Estimated by a model fitted to DFT

4H-SiC, Cl-Sc pair (Cl_C–Sc_Si) by surrogate hybrid DFT (HSE06) → binding energy (positive if they attract) (Cl_C(+3) + Sc_Si(-1) → Cl_C–Sc_Si(+2)) 2.28 eV
GaN, Li-O pair (Li_Ga–O_i) by ML-predicted hybrid DFT (HSE06) → binding energy (positive if they attract) (Li_Ga(0) + O_i(+1) → Li_Ga–O_i(+1)) 2.16 eV
AlN, Cl-on-N substitution neighboring interstitial vanadium by estimated hybrid DFT (HSE06) → binding energy (positive if they attract) (between neutral defects) 1.16 eV
alpha-quartz SiO2 (space group No. 154), N-Zn pair (N_O–Zn_Si) by surrogate hybrid DFT (HSE06) → binding energy (positive if they attract) (N_O(0) + Zn_Si(-1) → N_O–Zn_Si(-1)) 1.82 eV
beta-Ga2O3 (space group C2/m), C on O's site next to interstitial Ni by ML-predicted hybrid DFT (HSE06) → binding energy (positive if they attract) (C_O(0) + Ni_i(+2) → C_O–Ni_i(+2)) 0.84 eV
diamond cubic Si (space group Fd-3m), Sc on Si's site next to interstitial Mn by ML-hybrid DFT (HSE06) → binding energy (positive if they attract) (Sc_Si(-1) + Mn_i(+2) → Sc_Si–Mn_i(+1)) 1.44 eV
2H-WS2, Sc-Ti pair (Sc_W–Ti_W) by ML-estimated hybrid DFT (HSE06) → binding energy (positive if they attract) (Fermi level at the valence band's top) 0.2 eV
monoclinic HfO2 (space group P21/c), interstitial Cr next to interstitial Na by estimated hybrid DFT (HSE06) → binding energy (positive if they attract) (Cr_i(+4) + Na_i(+1) → Cr_i–Na_i(+5)) -0.58 eV
HfZrO4 (space group No. 7), Na-H pair (Na_Hf–H_i), an ordered alloy by ML-hybrid DFT (HSE06) → binding energy (positive if they attract) (Na_Hf(-1) + H_i(+1) → Na_Hf–H_i(0)) 0.74 eV
ZnO, Ti-Zr pair (Ti_Zn–Zr_Zn) by ML-predicted hybrid DFT (HSE06) → binding energy (positive if they attract) (Ti_Zn(+1) + Zr_Zn(+2) → Ti_Zn–Zr_Zn(+3)) -0.84 eV
bixbyite In2O3 (space group No. 206), Ge-N pair (Ge_In–N_i) by ML-hybrid DFT (HSE06) → binding energy (positive if they attract) (Ge_In(+1) + N_i(-1) → Ge_In–N_i(0)) 0.95 eV
rhombohedral LaAlO3 (space group No. 167), Ag-Sb pair (Ag_La–Sb_La) by estimated hybrid DFT (HSE06) → binding energy (positive if they attract) (Ag_La(-1) + Sb_La(+2) → Ag_La–Sb_La(+1)) 0.62 eV
monoclinic ZrO2 (space group P21/c), interstitial Cl next to interstitial Cr by ML-predicted hybrid DFT (HSE06) → binding energy (positive if they attract) (Cl_i(-1) + Cr_i(-1) → Cl_i–Cr_i(-2)) 0.32 eV
c-BN, Be-F pair (Be_B–F_i) by ML-hybrid DFT (HSE06) → binding energy (positive if they attract) (between neutral defects) 2.88 eV
HfSiO4 (space group I41/amd), Cl on O's site next to Y on Hf's site by ML-predicted hybrid DFT (HSE06) → binding energy (positive if they attract) (Cl_O(+1) + Y_Hf(-1) → Cl_O–Y_Hf(0)) 0.55 eV
GaAs, B-F pair (B_Ga–F_As) by ML-estimated hybrid DFT (HSE06) → binding energy (positive if they attract) (B_Ga(0) + F_As(+2) → B_Ga–F_As(+2)) 0.35 eV